Output of a DFT surrogate for real and hypothetical materials:

According to ML-r2SCAN and r2SCAN+rVV10, MgHg2S3 [Cmc21] has a static dielectric constant of 13.
At the ML-r2SCAN and r2SCAN+rVV10 level, Ba3SrCa2Te6 [C2/m] shows a static dielectric constant of 11.
At the ML-r2SCAN and r2SCAN+rVV10 level, SrDyAuTe3 [Pnma] shows a static dielectric constant of 17.
At the ML-DFT-r2SCAN level, LiSr2In(CN2)4 [C2/c] shows a static dielectric constant of 11.
At the ML-r2SCAN+U and HSE06 level, Ba2YMoO6 [P21/c] shows a static dielectric constant of 34.
According to ML-DFT-r2SCAN, MgTiN2 [P-1] has a static dielectric constant of 93.
At the ML-DFT-r2SCAN level, YScO2S [P4mm] shows a static dielectric constant of 13.
According to ML-DFT-r2SCAN, Mg3Zr3Ge2Sb4Pt6 [I-4] has a static dielectric constant of 21.
At the ML-DFT-r2SCAN level, Ag3VS4 [P-43m] shows a static dielectric constant of 5.8.
At the ML-DFT-r2SCAN level, Bi3In5Se12 [C2/m] shows a static dielectric constant of 46.
According to ML-DFT-r2SCAN, Mg4SnO5 [C2/m] has a static dielectric constant of 24.
At the ML-DFT-HSE06 level, LaVO3(TeO3) [P-1] shows a static dielectric constant of 16.
At the ML-r2SCANh level, GdInTeO6 [P321] shows a static dielectric constant of 12.
At the ML-DFT-r2SCAN level, Nd5As2O10Cl [C2/m] shows a static dielectric constant of 20.
According to ML-DFT-r2SCAN, NaBO2 (sodium metaborate) [I-42d] has a static dielectric constant of 8.
According to ML-DFT-r2SCAN, Ba2MgTe3O12 [R-3m] has a static dielectric constant of 13.